Machine-learning estimates, not calculations

We ran ML-HSE06 hybrid DFT on Fe on Hf's site next to interstitial vanadium (V, which isn't a vacancy) in HfO2 (space group Pca21) (remark: shallow levels aren't counted) and found that its transition level ε(3+/2+) measured down from the CBM is 5.36 eV.